According to ML-DFT (r2SCAN), a (11-20)-oriented surface of hexagonal Hf2N2S (space group No. 194) (from the bulk band edges) has an ionization energy of 4.22 eV.